A: La2CoGa0.98Al0.02S6 has an ML-estimated elastic constant C12 of 39 GPa.